Estimates for ideal, clean interfaces

Crystal; Method; Remark; Work of separation [J/m²]
orthorhombic Cu3Ge(001)/orthorhombic HfSi(210) stack; ML-predicted r²SCAN+rVV10; -; 2.31
Fm-3m Co2MnSn(100) on P63/mmc Co(0001); ML-predicted r²SCAN+rVV10; -; 4.39
rhombohedral PdCoO2(01-12)/rhombohedral BaTiO3(11-20) stack; ML-predicted r²SCAN+rVV10; this method failed a lab check: work of separation; 0.95
orthorhombic PtGe2(110)/cubic BaS(100) stack; ML-predicted r²SCAN+rVV10; this method failed a lab check: work of separation; 0.55
hexagonal SrAg5(10-10)/tetragonal BaHI(001) stack; ML-predicted r²SCAN+rVV10; this method failed a lab check: work of separation; 0.37
C11b TaNi2(112)/zircon-type ZrSiO4(110) stack; ML-predicted r²SCAN+rVV10; this method failed a lab check: work of separation; 1.37
tetragonal InGaAs2(112) [zincblende (110)]/cubic AlAs(110) stack; ML-predicted r²SCAN+rVV10; -; 1.73
cubic LiZn(111)/trigonal SiTe2(01-11) stack; ML-predicted r²SCAN+rVV10; -; 1.28